ML estimates for known or invented materials:

[ML-r²SCAN] ScY3O6 (Cmc21, #36): polaron effective mass m*p (electron) = 7.0 m_e
[ML-r²SCAN] ThMgN2 (I-42d, #122): polaron effective mass m*p (electron) = 0.79 m_e
[ML-r2SCAN+rVV10 and r2SCAN] W3SeO8 (P-1, #2): polaron effective mass m*p (electron) = 1.34 m_e
[ML-r²SCAN] BiFe3NaO6 (Pmn21, #31): polaron effective mass m*p (electron) = 2.84 m_e